Predictions of a model fitted to DFT for materials that may not exist

[ML-r2SCAN] gold containing dissolved thallium at 800 kelvin: grain-boundary segregation free energy ΔG_seg = -0.37 eV